Surrogate-model predictions

compound	space group	case	functional	remark	result
2H-WS2	No. 194	nearest-neighbor Be_W–V_W pair	surrogate HSE06	-	binding energy (energy released on pairing) for neutral defects 1.6 eV
hexagonal GaN	-	nearest-neighbor Al_Ga–Fe_i pair	ML-predicted HSE06	shallow levels aren't counted	(3+/2+) defect level above the top of the valence band 0.13 eV
α-quartz SiO2	-	nearest-neighbor V_Si–Be_i pair	ML-predicted HSE06	shallow levels aren't counted	(2+/+) defect level above the top of the valence band 0.71 eV
β-Ga2O3	-	nearest-neighbor P_O–K_i pair	ML-HSE06	-	binding energy (energy released on pairing) for (P_O-K_i)•••• from P_O••• + K_i• -0.82 eV
4H-SiC	P63mc	Cr on C's site next to Ti on Si's site	ML-predicted HSE06	-	binding energy (energy released on pairing) for (Cr_C-Ti_Si)× from Cr_C× + Ti_Si× 0.63 eV
bixbyite Sc2O3	-	migration of the Cl_O–V_O pair, charge state +3	ML-r²SCAN	-	migration barrier 1.84 eV
cubic GaAs	-	nearest-neighbor Nb_Ga–Si_Ga pair	surrogate HSE06	shallow levels aren't counted	(3+/2+) defect level above the top of the valence band 0.11 eV
wurtzite AlN	No. 186	nearest-neighbor C_N–Na_i pair	ML-estimated HSE06	-	binding energy (energy released on pairing) for EF at the CBM 0.81 eV
monoclinic ZrO2	-	interstitial vanadium diffusion, charge state +5	ML-r²SCAN	-	migration barrier 2.01 eV
diamond cubic Si	-	nearest-neighbor Ag_Si–Ge_Si pair	ML-predicted HSE06	-	binding energy (energy released on pairing) for neutral defects 0.11 eV
tetragonal rutile SnO2	-	nearest-neighbor Nb_Sn–Cu_i pair	ML-predicted HSE06	-	binding energy (energy released on pairing) for (Nb_Sn-Cu_i)••• from Nb_Sn• + Cu_i•• -0.57 eV
orthorhombic HfO2	No. 29	nearest-neighbor I_O–Si_Hf pair	surrogate HSE06	-	binding energy (energy released on pairing) for Fermi level at the host's own trapped hole's level 1.66 eV
rutile (TiO2)	-	nearest-neighbor As_O–Lu_Ti pair	surrogate HSE06	-	binding energy (energy released on pairing) for neutral defects 1.79 eV
ordered crystalline InGaZnO4	-	Ti_i migration, charge state +3	surrogate r²SCAN	-	migration barrier 1.34 eV
zincblende ZnSe	-	nearest-neighbor As_Se–C_Se pair	ML-HSE06	-	binding energy (energy released on pairing) for EF at midgap -0.15 eV
bixbyite In2O3	-	Ta_i migration, charge state +1	surrogate r²SCAN	-	migration barrier 1.97 eV